La2GaN3 in Pnma was studied in ML-r²SCAN, where its bulk modulus equals 132 GPa.

Cu2NaP6 in P2_1/c was studied in ML-r²SCAN, where its bulk modulus equals 56 GPa.

Zr2NbAlB17 in P-6 was studied in ML-r²SCAN, where its bulk modulus equals 217 GPa.

Na4Cu6O5 in P63/m was studied in ML-r2SCAN+U, where its bulk modulus equals 46.5 GPa.

Ta5TiNb5AlC11 in P3m1 was studied in ML-PBEsol, where its bulk modulus equals 299 GPa.

Ge9Re in P-1 was studied in ML-r²SCAN, where its bulk modulus equals 83 GPa.

Within ML-PBEsol, Hf2Ti20Bi4C3N6 in P-3m1 is found to have a bulk modulus of 152 GPa.

LiCu22Ag4 in F-43m was studied in ML-r²SCAN, where its bulk modulus equals 139 GPa.